{"formula": "NaLaMgS3", "sg": "Cmcm", "xc": "ML-hybrid DFT (HSE06)", "estimated band gap E_g [eV]": 3.47}